compound, space group, case, functional, result
Fe3ZnAl4(102) slab, P4/mmm, -, an ML model of the study of adsorption in HSE06 (starting from r2SCAN's structures), HSE06 ΔE_ads(H) -0.6 eV
Rb2Ca7(10-12) slab, P-3m1, -, ML-RPBE, N adsorption energy (RPBE) -1.2 eV
CaPr4Cu3Ag4Bi9(311) slab, Pmm2, -, ML-RPBE, H adsorption energy (RPBE) -0.1 eV
Mg2ScInSn2Pd3(001) slab, P2_1/m, -, an ML model of the study of adsorption in HSE06+D4 (starting from r2SCAN+rVV10's structures), ΔE_O* (HSE06+D4) -0.4 eV
Nd6SiBi4Te16, P-421m, (100) surface, an ML model of the study of adsorption in HSE06+D4 (starting from r2SCAN's structures), CO adsorption energy (HSE06+D4) -0.7 eV
Ba2MgGa7, P-4m2, (112) surface, an ML model of the study of adsorption in HSE06+D4 (starting from r2SCAN's structures), ΔE_H* (HSE06+D4) -0.4 eV
Ni2Pt7(0001) slab, P-31m, -, ML-r2SCAN, hydrogen adsorption energy calculated with the r²SCAN functional -0.3 eV
Hf4SnBi2, Cmcm, (130) surface, an ML model of the study of adsorption in HSE06+D4 (starting from r2SCAN's structures), ΔE_O* (HSE06+D4) -3.0 eV
CrRhGa2(210) slab, Fm-3m, -, ML-RPBE, N adsorption energy (RPBE) 0.1 eV
W7Te12S14(0001) slab, P3, -, an ML model of the study of adsorption in HSE06+D4 (starting from r2SCAN+rVV10's structures), ΔE_O* (HSE06+D4) 2.2 eV
Sr4Ga2SO10(001) slab, C2/c, -, an ML model of the study of adsorption in HSE06 (starting from r2SCAN's structures), HSE06 ΔE_ads(F) 0.7 eV
YMn4P2(211) slab, P4_2/mnm, -, ML-RPBE, H adsorption energy (RPBE) -0.8 eV
LaSb3O6(001) slab, P2_1/m, -, ML-RPBE, H adsorption energy (RPBE) 0.9 eV
Sr2Au6As(001) slab, C2/m, -, ML-RPBE, ΔE_ads(CO) at the RPBE level -0.3 eV
Sc6Cu3Ni9Rh4(112) slab, P-4m2, -, an ML model of the study of adsorption in HSE06+D4 (starting from r2SCAN's structures), ΔE_H* (HSE06+D4) -1.1 eV
CuNi4Pd2Pt(211) slab, Im-3m, -, ML-RPBE, H adsorption energy (RPBE) -0.4 eV